Estimates for ideal, clean interfaces

{"formula": "Ti5Al2C3(0001) (R-3m)/TcP3(100) (Pnma) junction", "xc": "ML-estimated r2SCAN+rVV10", "remark": "this method failed a lab check: work of separation", "separation work [J/m2]": 4.95}
{"formula": "SiTe2(01-11) (P-3m1)/HfIr3(100) (Pm-3m) junction", "xc": "ML-estimated r2SCAN+rVV10", "separation work [J/m2]": 4.09}
{"formula": "R-3m PtCoO2(0001) on P42/mnm TaO2(101)", "xc": "ML-estimated r2SCAN+rVV10", "separation work [J/m2]": 4.81}
{"formula": "P63/mmc Be(10-11) on Fd-3m Ge(111)", "xc": "ML-estimated r2SCAN+rVV10", "remark": "this method failed a lab check: work of separation", "separation work [J/m2]": 2.01}
{"formula": "R-3 Mo3Te4(10-11) on P-6m2 WC(10-10)", "xc": "ML-estimated r2SCAN+rVV10", "separation work [J/m2]": 1.1}
{"formula": "Zr3Te(110) (I-4)/ThTe(110) (Pm-3m) junction", "xc": "ML-estimated r2SCAN+rVV10", "separation work [J/m2]": 2.35}
{"formula": "PrH2(111) (Fm-3m)/TaSb2(001) (C2/m) junction", "xc": "ML-estimated r2SCAN+rVV10", "separation work [J/m2]": 2.1}
{"formula": "TbMg(110) (Pm-3m)/Pd4S(110) (P-421c) junction", "xc": "ML-estimated r2SCAN+rVV10", "separation work [J/m2]": 3.99}